Estimated by a model fitted to DFT

ML-predicted r2SCAN+rVV10 predicts that PdSb₂(111) (Pa3̄) on a Mg₂Sn(111) (Fm3̄m) substrate (remark: this method failed a lab check: work of separation) has a work of separation (WoS) of 1.8 J/m². ML-predicted r2SCAN+rVV10 gives Pnma Fe3C(110) on Fm-3m Ag(100) a work of separation (WoS) of 2.33 J/m².